A machine-learned model estimated all of the following values to approximate the stated functional; they are not calculations or measurements. Some random noise has been added.

Surrogate r2SCAN puts the relaxed interfacial work of separation for the In(101)-on-TaN-ended ε-Fe2N-type Ta2N(11-21) interface carrying 1.09 ML of Mn (remark: not checked against measurements) at 2.8 J/m².
Evaluating the relaxed work of separation for Pd(111) in contact with Zr-ended aluminium diboride-type ZrB2(0001) across an interface containing a sheet density of 4.9e14 B atoms per cm² (remark: not checked against measurements) with surrogate r2SCAN gives 4.3 J/m2.
Going by surrogate r2SCAN+rVV10, the work of separation for the NiAl(110)/rock salt-type TiC(110) junction incorporating 3.8e14 O atoms per square centimetre (remark: this method has passed no lab check, and failed one on pairs that react) should be about 3.4 J/m2.
With surrogate HSE06, the association energy (energy released on pairing, with all species neutral) for the Si-on-Ga substitution and a single Ti interstitial on neighbouring sites in zinc-blende GaP is 0.41 eV.
In the surrogate r2SCAN+rVV10 description of a film of CuAu(101) on rock salt-type TaN(110) with 13.5 atoms of N per square nanometre at the interface (remark: this method has passed no lab check, and failed one on pairs that react), the work of separation after relaxation is 0.6 J/m2.
For a system consisting of TiN(001) bonded to Ru-ended caesium chloride-type RuSi(111) with 6.8 Cr atoms per square nanometre in between (remark: this method has passed no lab check, and failed one on pairs that react), the surrogate r2SCAN+rVV10 work of separation is about 3.46 J/m².
Turning to Mo on SiGe(001) with interstitial Ta at the interface (remark: an idealized interface), the surrogate r2SCAN segregation energy (minimum dopant energy over interface sites minus its energy within the semiconductor) amounts to -2.5 eV.
The relaxed work of separation (impurity left on the energetically preferred surface) that surrogate r2SCAN assigns to the Cr(110)/TiO2(100) (rutile structure) stack with 11.1 Si atoms per square nanometre between the layers (remark: not checked against measurements) is about 1.29 J/m2.
The surrogate r2SCAN data give the interfacial segregation energy for substitutional Si at the interface between FeGe (FeSi type) and Ge(001) (remark: an idealized interface) as -0.7 eV.
Note on the Sb_Si substitutional defect at the buried interface of amorphous Ti0.6Zn0.4O1.6-covered SiGe(001) (remark: an idealized interface; a learned potential made the glass): interfacial dopant segregation energy with surrogate r2SCAN is about -0.4 eV.
For one Pt atom in an interstitial position at the Si(001) face beneath a layer of amorphous Zr0.9Y0.1O1.95 (remark: an idealized interface; a learned potential made the glass), surrogate r2SCAN gives the bulk-to-interface segregation energy as -0.7 eV.
Result for an extra W atom between lattice sites at an interface site in the Yb3Ge5/Ge(111) stack (remark: an idealized interface), surrogate r2SCAN level, energy of segregation (dopant at the optimal interface site minus dopant in the semiconductor): about -1.0 eV.
For the work of adhesion (energy per area to part the interface into relaxed surfaces, leaving the impurity where the energy is lower) of the interface between Zr(0001) and Ti-ended aluminium diboride-type TiB2(0001) containing Cr at a dose of 6.8e14 cm^-2 (remark: not checked against measurements), surrogate r2SCAN yields 4.2 J/m².
The surrogate HSE06 result for the neutral complex binding energy of P substituting for Si next to Zn at an interstitial site in 3C-SiC is about 0.80 eV.
For a system consisting of the V3Ir (relaxed from COD 1523683)/Ge(001) heterointerface hosting the Mg_Ge substitutional defect (remark: an idealized interface), the surrogate r2SCAN segregation energy (final minus initial energy as the dopant leaves the semiconductor interior for the best interface site) is -2.2 eV.
We report the surrogate r2SCAN+rVV10 relaxed separation work for Pd(111) on polar orthorhombic hafnia-type ZrO2(110) with an amount of Zr equivalent to 0.55 ML where the two meet (remark: this method failed a lab check: a work of adhesion's change between two substrates) as 1.98 J/m2.
The relaxed work of separation obtained with surrogate r2SCAN+rVV10 for Cu(111) in contact with TiSi-ended Ti5Si3(0001) (Mn5Si3 structure) across an interface containing a sheet density of 8.4e14 B atoms per cm² (remark: this method has passed no lab check, and failed one on pairs that react) is about 3.74 J/m².
